| compound | symmetry | method | plasma frequency [eV] |
|---|---|---|---|
| Sn₆PSe₃S₂ | C2/m, #12 | ML-r2SCAN+rVV10 | 3.56 |
| Al₂MnCr₃ | P4mm, #99 | ML-DFT (r2SCAN) | 2.25 |
| TbMo2BC | Cm | ML-DFT (r2SCAN) | 2.92 |
| ZnCuPd₂ | Cmmm, #65 | ML-DFT (r2SCAN) | 6.44 |
| La2YCo | Pnma | ML-DFT (r2SCAN) | 1.70 |
| SrMnAl6 | P4/mmm | ML-DFT (r2SCAN) | 3.91 |
| Pt₁₆Al₄ScHf₃ | R32, #155 | ML-DFT (r2SCAN) | 2.69 |
| SnIr₂BaSb | P2₁/m, #11 | ML-DFT (r2SCAN) | 3.36 |